Estimated by a model fitted to DFT

With estimated r2SCAN+rVV10, we obtain for LaGaO3(110) covered by hexagonal C(0001) (remark: this method failed a lab check: work of separation) a work of separation (WoS) of 0.35 J m⁻².
Calculations on SrGd2O4(001) covered by LaNi2(100) with estimated r2SCAN+rVV10 (remark: this method failed a lab check: work of separation) yield a work of separation (WoS) of 1.36 J m⁻².
With estimated r2SCAN+rVV10, we obtain for P4/mmm Ba2Nb5O9(001) on Cmcm Sr3Sn2O7(100) (remark: this method failed a lab check: work of separation) a work of separation (WoS) of 2.42 J m⁻².
With estimated r2SCAN+rVV10, we obtain for a Ta(110) coating on VB(111) (remark: this method has passed no lab check, and failed one on pairs that react) an interfacial cleavage energy of 5.08 J m⁻².
Calculations on R-3m CuGaO2(01-12) on P63/mmc AgAlO2(10-10) with estimated r2SCAN+rVV10 yield a work of separation (WoS) of 1.21 J m⁻².
With estimated r2SCAN+rVV10, we obtain for Pnma Ni2Ge(100) on P6/mmm YSi2(11-20) a work of separation (WoS) of 2.87 J m⁻².
With estimated r2SCAN+rVV10, we obtain for TiSi2(001) (Cmcm) covered by Sr(10-11) a work of separation (WoS) of 1.53 J m⁻².
With estimated r2SCAN+rVV10, we obtain for Fm-3m TbAs(100) on Pm-3m BaMoO3(100) a work of separation (WoS) of 2.4 J m⁻².
Calculations on Ag(100) covered by PtSb(10-10) with estimated r2SCAN+rVV10 yield a work of separation (WoS) of 1.37 J m⁻².
Calculations on CsAu(110) covered by LiGa(110) with estimated r2SCAN+rVV10 (remark: this method failed a lab check: work of separation) yield a work of separation (WoS) of 0.83 J m⁻².
With estimated r2SCAN+rVV10, we obtain for PtSn2(111) covered by Cu(111) a work of separation (WoS) of 1.88 J m⁻².
With estimated r2SCAN+rVV10, we obtain for YGe(001) covered by W5Si3(101) a work of separation (WoS) of 2.82 J m⁻².
Calculations on MoP(10-11) covered by TaRu(110) with estimated r2SCAN+rVV10 yield a work of separation (WoS) of 4.66 J m⁻².
Calculations on I41md NbP(101) on Imm2 Cu2GeTe3(010) with estimated r2SCAN+rVV10 yield a work of separation (WoS) of 1.91 J m⁻².
With estimated r2SCAN+rVV10, we obtain for HfS2(0001) covered by As(0001) (remark: this method failed a lab check: work of separation) a work of separation (WoS) of 0.36 J m⁻².
With estimated r2SCAN+rVV10, we obtain for TaGe2(10-10) covered by Ni3Si(100) a work of separation (WoS) of 4.09 J m⁻².
Calculations on P63/mmc AuSn(0001) on I4/mcm CuAl2(101) with estimated r2SCAN+rVV10 yield a work of separation (WoS) of 2.47 J m⁻².
With estimated r2SCAN+rVV10, we obtain for SrTa2O6(100) covered by BaF2(111) a work of separation (WoS) of 0.74 J m⁻².
With estimated r2SCAN+rVV10, we obtain for NbC(100) covered by α-W(110) a work of separation (WoS) of 3.99 J m⁻².
Calculations on MoP(0001) covered by LaGa2(10-11) with estimated r2SCAN+rVV10 yield a work of separation (WoS) of 3.38 J m⁻².
Calculations on I-42d CuInS2(103) on Pnnm FeP2(010) with estimated r2SCAN+rVV10 yield a work of separation (WoS) of 1.21 J m⁻².
With estimated r2SCAN+rVV10, we obtain for WSi2(001) covered by YAg(111) a work of separation (WoS) of 2.8 J m⁻².
With estimated r2SCAN+rVV10, we obtain for Gd2BiO2(101) covered by Rh2P(111) a work of separation (WoS) of 1.61 J m⁻².
Calculations on BaTe3(001) covered by CaWO4(001) with estimated r2SCAN+rVV10 yield a work of separation (WoS) of 0.26 J m⁻².
With estimated r2SCAN+rVV10, we obtain for GaSb(111)B covered by PtCoO2(0001) (remark: this method failed a lab check: work of separation) a work of separation (WoS) of 4.2 J m⁻².
Calculations on CaIr2P2(0001) covered by Mg(0001) with estimated r2SCAN+rVV10 (remark: this method failed a lab check: work of separation) yield a work of separation (WoS) of 1.95 J m⁻².
With estimated r2SCAN+rVV10, we obtain for P63/mcm Ti5Si3(10-10) on Fm-3m Co(110) a work of separation (WoS) of 4.74 J m⁻².
With estimated r2SCAN+rVV10, we obtain for Rb2Se(111) covered by YP(100) (remark: this method failed a lab check: work of separation) a work of separation (WoS) of 0.24 J m⁻².
Calculations on Fd-3m LiGa(110) on Fm-3m Ir2P(111) with estimated r2SCAN+rVV10 yield a work of separation (WoS) of 2.82 J m⁻².
With estimated r2SCAN+rVV10, we obtain for a Nb(110) coating on corundum-structured Ga2O3(0001) (remark: this method failed a lab check: a work of adhesion's change between two substrates) an interfacial cleavage energy of 1.94 J m⁻².
With estimated r2SCAN+rVV10, we obtain for InGaO3(0001) covered by WN(0001) (remark: this method failed a lab check: work of separation) a work of separation (WoS) of 3.15 J m⁻².
Calculations on Cu3Au(110) covered by Ir2P(110) with estimated r2SCAN+rVV10 yield a work of separation (WoS) of 3.51 J m⁻².